Surrogate-model predictions for real and hypothetical materials (not simulated directly)

Calculations on InI2H in P1 with ML-r2SCAN+rVV10 yield a bulk elastic modulus of 11.5 GPa.

Calculations on cubic ZnFe2O4(100) covered by cubic LiZn(100) with ML-r2SCAN+rVV10 with HSE06 band edges (remark: this method failed a lab check) yield an n-type SBH of 0.93 eV.